crystal  symmetry  method  result
monoclinic NaCa₂Lu₂AsS₄  C2/m  ML-r2SCAN  electronic permittivity 6.19
Sr3Si8P14  P21/c  ML-HSE06  electronic permittivity 8.8
tetragonal ZnSiB₂P₄  I4₁22  ML-r2SCAN  electronic permittivity by r2SCAN 11.8
monoclinic BaCaTiO₄  P2₁/c  ML-r²SCANh  electronic permittivity 3.37